Neural-network predictions for real and hypothetical materials (not simulated directly):

compound  space group  theory  lowest plasma frequency [eV]
hexagonal Mg13Si3  P63/m  ML-DFT-r2SCAN  3.50